Estimated by a model fitted to DFT

1. SiGe, ordered as zinc blende (the real alloy is random), nearest-neighbor pair of sulfur substituting for silicon and a boron atom occupying a silicon site: ML-estimated HSE06 binding energy when E_F lies at mid-gap 0.47 eV
2. rock-salt MgO, Nb substituting for Mg as a nearest neighbour of a single Ga atom replacing Mg: ML-HSE06 binding energy when E_F lies at the valence band's top -1.04 eV
3. beta-Ga2O3, Mo substituting for Ga paired with a single Ca atom replacing Ga at nearest-neighbour distance: estimated HSE06 binding energy (positive if they attract) (Ca_Ga(-1) + Mo_Ga(0) → Ca_Ga–Mo_Ga(-1)) 0.06 eV
4. diamond cubic Si, Ni on the Si site paired with Se at a Si site: surrogate HSE06 binding energy in the neutral charge state 1.59 eV
5. bulk hexagonal BN, nearest-neighbor pair of a hydrogen atom at an interstitial site and zirconium substituting for boron: ML-predicted HSE06 association energy for Zr_B(+1) + H_i(-1) → Zr_B–H_i(0) 2.9 eV
6. corundum (Al2O3), complex of the N interstitial and one Hf atom in place of a host Al atom at nearest-neighbour separation: surrogate HSE06 reaction energy gain for Hf_Al(0) + N_i(-1) → Hf_Al–N_i(-1) 1.05 eV
7. bulk 2H-WSe2, Re_W-Ta_W pair: surrogate HSE06 reaction energy gain for Re_W(+1) + Ta_W(-1) → Re_W–Ta_W(0) 0.37 eV
8. fluorite CeO2, yttrium on the cerium site next to the oxygen vacancy: ML-HSE06 binding energy associated with Y_Ce(-1) + v_O(+2) → Y_Ce–v_O(+1) 0.6 eV
9. monoclinic HfO2, lanthanum substituting for hafnium next to a F_i interstitial: ML-estimated HSE06 energy lowering upon pairing, La_Hf(-1) + F_i(-1) → La_Hf–F_i(-2) 0.43 eV
10. wurtzite AlN [P63mc], single K interstitial directly beside substitutional S on the N site: ML-estimated HSE06 neutral binding energy 0.98 eV
11. hexagonal La2O3 [P-3m1], Hf on La's site next to interstitial Be: ML-estimated HSE06 binding energy (positive if they attract) (Hf_La(+1) + Be_i(+2) → Hf_La–Be_i(+3)) 0.31 eV
12. anatase TiO2, substitutional Fe on the Ti site and Al occupying one Ti site side by side: ML-estimated HSE06 E_B (neutral) 0.63 eV
13. β-Si3N4, Y-on-Si substitution next to the Re_Si substitutional defect: surrogate HSE06 binding energy (positive if they attract) (Re_Si(-2) + Y_Si(-1) → Re_Si–Y_Si(-3)) -0.71 eV
14. α-quartz GeO2 [P3121], substitutional S on the O site immediately neighbouring a vacancy left by a missing O atom: ML-predicted HSE06 binding energy (positive if they attract) (S_O(0) + v_O(+2) → S_O–v_O(+2)) 0.72 eV
15. 4H-SiC [P63mc], Be on Si's site next to vanadium (V, which isn't a vacancy) on C's site: estimated HSE binding energy of the complex (> 0 is attractive) for neutral pair from neutral constituents 4.26 eV
16. zinc-blende AlAs [F-43m], 1NN complex of the O_i defect with Se substituting for As: estimated HSE06 pair binding energy (Se_As(+1) + O_i(0) → Se_As–O_i(+1)) 0.12 eV
17. wurtzite GaN, Cd occupying one Ga site directly beside substitutional Zn on the Ga site: estimated HSE06 binding energy for Cd_Ga(+1) + Zn_Ga(0) → Cd_Ga–Zn_Ga(+1) 0.43 eV
18. monoclinic ZrO2, Ca in place of one Zr atom paired with a Mo atom occupying a Zr site: ML-HSE06 fixed-charge binding energy for Ca_Zr(-2) + Mo_Zr(0) → Ca_Zr–Mo_Zr(-2) 0.14 eV
19. HfZrO4 [Pc], Mg atom occupying a Zr site beside a Be atom occupying a Zr site, an ordered alloy: estimated HSE06 energy gain upon Be_Zr(+1) + Mg_Zr(0) → Be_Zr–Mg_Zr(+1) 1.69 eV
20. α-quartz SiO2, single F atom replacing O paired with the O_i defect at nearest-neighbour distance: estimated HSE06 neutral binding energy 4.67 eV
21. wurtzite ZnO, 1NN complex of a single Sr atom replacing Zn with Cu at an interstitial site: surrogate HSE06 binding energy of the neutral pair 0.14 eV
22. Si2N2O [Cmc21], S in place of one O atom next to a missing O atom: estimated HSE06 binding energy in the neutral charge state 0.25 eV
23. zinc-blende ZnSe [F-43m], Se at a Zn site next to interstitial F: surrogate HSE06 binding energy (positive if they attract) (between neutral defects) 1.02 eV
24. 2H-WS2 [P63/mmc], Sr_W-Cr_i complex: ML-predicted HSE06 E_B (neutral) 3.08 eV